compound	method	remark	result
hexagonal MoS2(0001) with a cubic LaAlO3(110) overlayer	ML-r2SCAN+rVV10 with HSE06 band edges	-	valence-band offset (LaAlO3 minus MoS2) -1.78 eV
tetragonal SnO2(110) with an orthorhombic GeS(001) overlayer	ML-r2SCAN+rVV10 with HSE06 band edges	-	valence-band offset (GeS minus SnO2) 2.92 eV
tetragonal BaSrTi2O6(110) [perovskite (100)] with a rhombohedral MgTiO3(01-12) overlayer	ML-r2SCAN+rVV10 with HSE06 band edges	-	valence-band offset (MgTiO3 minus BaSrTi2O6) -0.62 eV
cuprite Cu2O(110) with an orthorhombic SrSnO3(001) overlayer	ML-r2SCAN+rVV10 with HSE06 band edges	-	valence-band offset (SrSnO3 minus Cu2O) -2.39 eV
monoclinic As2Se3(010) with a cubic ZnS(110) overlayer, coincidence cell 2	ML-r2SCAN+rVV10 with HSE06 band edges	-	valence-band offset (ZnS minus As2Se3) -0.68 eV
rhombohedral CaPdF6(01-12) with a cubic SrCl2(111) overlayer	ML-r2SCAN+rVV10 with HSE06 band edges	-	valence-band offset (SrCl2 minus CaPdF6) 2.01 eV
trigonal Ge2Sb2Te5(0001) with a hexagonal TlInS2(0001) overlayer	ML-r2SCAN+rVV10 with HSE06 band edges	-	valence-band offset (TlInS2 minus Ge2Sb2Te5) 0.20 eV
perovskite CaSnO3(001) with a trigonal ZrSe2(0001) overlayer	ML-r2SCAN+rVV10 with HSE06 band edges	-	valence-band offset (ZrSe2 minus CaSnO3) 1.69 eV
orthorhombic PbBi2S4(001) with a tetragonal ZnGa2Te4(100) overlayer	ML-r2SCAN+rVV10 with HSE06 band edges	-	valence-band offset (ZnGa2Te4 minus PbBi2S4) 0.39 eV
orthorhombic Zn2SnO4(010) [spinel (110)] with an orthorhombic Ag2SO4(011) overlayer	ML-r2SCAN+rVV10 with HSE06 band edges	-	valence-band offset (Ag2SO4 minus Zn2SnO4) 0.11 eV
hexagonal GaN(11-20) with a cubic BaO(100) overlayer	ML-r2SCAN+rVV10 with HSE06 band edges	-	valence-band offset (BaO minus GaN) -1.20 eV
monoclinic InTaO4(11-1) with a trigonal Ge2Sb2Te5(0001) overlayer	ML-r2SCAN+rVV10 with HSE06 band edges	-	valence-band offset (Ge2Sb2Te5 minus InTaO4) 3.15 eV
Fd-3m C(100) on P4/nmm LaOBr(001), fit 2	ML-r2SCAN+rVV10 with HSE06 band edges	-	valence-band offset (C minus LaOBr) 1.04 eV
orthorhombic Ag3PS4(110) with a cubic ScPtSb(110) overlayer	ML-r2SCAN+rVV10 with HSE06 band edges	-	valence-band offset (ScPtSb minus Ag3PS4) 1.57 eV
rock-salt TbN(100) with a zircon-type GdVO4(110) overlayer	ML-r2SCAN+rVV10 with HSE06 band edges	4f levels left out	valence-band offset (GdVO4 minus TbN) -3.83 eV
orthorhombic BaTiO3(100) with a trigonal SrMg2Bi2(10-11) overlayer, coincidence cell 3	ML-r2SCAN+rVV10 with HSE06 band edges	-	valence-band offset (SrMg2Bi2 minus BaTiO3) 3.97 eV
rhombohedral ZnSnF6(01-12) with a SiO2(110) [I-42d] overlayer	ML-r2SCAN+rVV10 with HSE06 band edges	-	valence-band offset (SiO2 minus ZnSnF6) 0.86 eV
tetragonal SnO2(101) with a β-PbF2(110) overlayer	ML-r2SCAN+rVV10 with HSE06 band edges	-	valence-band offset (PbF2 minus SnO2) -0.03 eV
orthorhombic Gd3NbO7(100) with a cubic SrS(100) overlayer	ML-r2SCAN+rVV10 with HSE06 band edges	4f levels left out	valence-band offset (SrS minus Gd3NbO7) 1.30 eV
cubic GaAs(111)B with a cubic ZnS(111)A overlayer, coincidence cell 4	ML-r2SCAN+rVV10 with HSE06 band edges	-	valence-band offset (ZnS minus GaAs) -1.42 eV
cubic SiC2N4(100) with an orthorhombic SrGa2Te4(010) overlayer	ML-r2SCAN+rVV10 with HSE06 band edges	-	valence-band offset (SrGa2Te4 minus SiC2N4) 2.04 eV
trigonal MgCl2(0001) with a TiO2(100) [P42/mnm] overlayer	ML-r2SCAN+rVV10 with HSE06 band edges	-	valence-band offset (TiO2 minus MgCl2) 0.55 eV
rhombohedral CuInO2(01-12) with a rhombohedral Al2O3(0001) overlayer	ML-r2SCAN+rVV10 with HSE06 band edges	-	valence-band offset (Al2O3 minus CuInO2) -2.13 eV
orthorhombic SiSe2(010) with a stannite Ag2ZnSnS4(001) overlayer	ML-r2SCAN+rVV10 with HSE06 band edges	-	valence-band offset (Ag2ZnSnS4 minus SiSe2) 1.36 eV